Estimates for ideal, clean interfaces

| Compound | Functional | Remark | Work of separation [J/m²] |
|---|---|---|---|
| P63/mmc V2AlC(0001) on F-43m GaSb(100) | ML-r2SCAN+rVV10 | this method failed a lab check: work of separation | 2.97 |
| P-6m2 NbN(10-12) on Pnma LaAsTe(001) | ML-r2SCAN+rVV10 | this method failed a lab check: work of separation | 2.14 |
| Ti(0001) grown on Nb5Ge3(110) | ML-r2SCAN+rVV10 | - | 4.47 |
| Y2C(0001) grown on Bi2SiO5(110) | ML-r2SCAN+rVV10 | this method failed a lab check: work of separation | 3.45 |